Estimated by a model fitted to DFT

Within ML-HSE, a substitutional magnesium impurity at the hafnium site complexed with a substitutional tellurium impurity at the oxygen site in m-HfO2 is found to have a binding energy (positive if they attract) (Mg_Hf(0) + Te_O(+2) → Mg_Hf–Te_O(+2)) of 4.32 eV.

A substitutional iron impurity at the aluminum site complexed with a substitutional nitrogen impurity at the oxygen site in alpha-Al2O3 was studied in surrogate HSE, where its binding energy (positive if they attract) (Fe_Al(0) + N_O(+2) → Fe_Al–N_O(+2)) equals 0.81 eV.

A substitutional phosphorus atom complexed with a substitutional vanadium atom in diamond (C) was studied in ML-predicted HSE, where its binding energy (positive if they attract) (Fermi level at the valence band's top) equals -2 eV.

A substitutional manganese impurity at the aluminum site complexed with a substitutional sulfur impurity at the nitrogen site in wurtzite AlN was studied in ML-estimated HSE, where its binding energy (positive if they attract) (between neutral defects) equals 4.03 eV.

Within ML-estimated HSE, a substitutional yttrium impurity at the boron site complexed with chromium in an interstitial position in c-BN is found to have a binding energy (positive if they attract) (Y_B(0) + Cr_i(0) → Y_B–Cr_i(0)) of 1 eV.

A substitutional palladium impurity at the carbon site complexed with a silicon interstitial in β-SiC was studied in surrogate HSE, where its binding energy (positive if they attract) (Pd_C(-1) + Si_i(+1) → Pd_C–Si_i(0)) equals 3.25 eV.

Pd on Si's site next to Pd on Si's site in diamond cubic Si (Fd-3m) was studied in ML-predicted HSE, where its binding energy (positive if they attract) (between neutral defects) equals 1.27 eV.

A substitutional beryllium impurity at the gallium site complexed with a substitutional hafnium impurity at the gallium site in wurtzite GaN was studied in ML-predicted HSE, where its binding energy (positive if they attract) (between neutral defects) equals 3.38 eV.

Within ML-predicted HSE, a substitutional indium impurity at the gallium site complexed with a substitutional silicon impurity at the gallium site in zinc-blende GaAs is found to have a binding energy (positive if they attract) (In_Ga(0) + Si_Ga(+1) → In_Ga–Si_Ga(+1)) of 0.02 eV.